According to ML-r2SCAN, a Ti3Ba/a-ZrO2 stack, with 4.5 interfacial O atoms per nm² (remark: a learned potential made the glass; this method failed a lab check) has an effective metal work function of 3.45 eV.

According to ML-r2SCAN, a NbAg/a-HfO2 stack (remark: a learned potential made the glass; this method failed a lab check) has an effective metal work function of 3.85 eV.

At the ML-r2SCAN level, largely disordered Tc3Pb on amorphous HfO2 (remark: a learned potential made the glass; this method failed a lab check) shows an effective metal work function of 4.27 eV.

At the ML-r2SCAN level, a Pd3Cr/a-ZrO2 stack (remark: a learned potential made the glass; this method failed a lab check) shows an effective metal work function of 4.58 eV.